Estimated by a model fitted to DFT

Q: What does ML-estimated r²SCAN+rVV10 give for a Fm-3m Pt (111)/P3121 GeO2 (10-10) junction (remark: this method failed a lab check: work of separation)?
A: The W_sep is 2.63 J/m².

Task: estimate the ML-estimated r²SCAN+rVV10 result for a Pmmn TaNi3 (010)/R-3m BaNiF6 (11-20) junction (remark: this method failed a lab check: work of separation).
Answer: W_sep 4.06 J/m²

Task: estimate the ML-estimated r²SCAN+rVV10 result for a Fd-3m ZnGa2O4 (100)/P-4m2 AlInAs2 (001) [zincblende (100)] junction.
Answer: W_sep 1.54 J/m²

Q: What does ML-estimated r²SCAN+rVV10 give for a Fm-3m Ca (100)/I4/mcm CuAl2 (101) junction?
A: The W_sep is 1.88 J/m².

Q: What does ML-estimated r²SCAN+rVV10 give for a Fm-3m Ac (110)/P-6m2 WC (10-10) junction?
A: The W_sep is 2.84 J/m².

Task: estimate the ML-estimated r²SCAN+rVV10 result for Pm-3n Mo3Si(110) on Fm-3m Rh(111).
Answer: W_sep 5.06 J/m²

Task: estimate the ML-estimated r²SCAN+rVV10 result for P-3m1 Ge2As2Te5(0001) on R-3m RbTmO2(0001).
Answer: W_sep 0.32 J/m²

Task: estimate the ML-estimated r²SCAN+rVV10 result for a film of Sb (0001) on V-terminated V3Si (001) (A15 structure) (remark: this method has passed no lab check, and failed one on pairs that react).
Answer: W_sep 2.2 J/m²

Q: What does ML-estimated r²SCAN+rVV10 give for an I4/mcm Ir3Si (001)/Pnma Ir3Si4 (100) junction?
A: The W_sep is 4.61 J/m².

Task: estimate the ML-estimated r²SCAN+rVV10 result for a Pm-3m LaPb3 (111)/Pm-3m MgAg (111) junction.
Answer: W_sep 1.52 J/m²

Task: estimate the ML-estimated r²SCAN+rVV10 result for a P63/mmc Ti (10-11)/Pnma HfSi (210) junction.
Answer: W_sep 3.64 J/m²

Q: What does ML-estimated r²SCAN+rVV10 give for a Fd-3m ZrW2 (100)/Fm-3m PbS (110) junction (remark: this method failed a lab check: work of separation)?
A: The W_sep is 2.58 J/m².

Task: estimate the ML-estimated r²SCAN+rVV10 result for a Pm-3m MgPd (110)/Cmce Ga (100) junction.
Answer: W_sep 1.97 J/m²

Q: What does ML-estimated r²SCAN+rVV10 give for Fm-3m LuS(100) on Fd-3m YIr2(111)?
A: The W_sep is 2.44 J/m².

Q: What does ML-estimated r²SCAN+rVV10 give for a Pnma SrHfO3 (010)/P-43m Cu3TaSe4 (100) junction?
A: The W_sep is 1.07 J/m².

Task: estimate the ML-estimated r²SCAN+rVV10 result for a Fm-3m ZrO2 (110)/R-3c Ga2O3 (01-12) junction.
Answer: W_sep 2.03 J/m²